Surrogate-model predictions

P4/mmm CoPt(100) on Pm-3m Sr3BiN(110) / surrogate r2SCAN+rVV10 (remark: this method failed a lab check: work of separation) / separation work: 1.58 J/m²
PdSi (101)/SiO2 (101) (P41212) stack / surrogate r2SCAN+rVV10 (remark: this method failed a lab check: work of separation) / separation work: 2.02 J/m²
As (0001)/SrAg5 (0001) stack / surrogate r2SCAN+rVV10 / separation work: 1 J/m²
CrB4 (100)/CoGe2 (111) stack / surrogate r2SCAN+rVV10 / separation work: 3.75 J/m²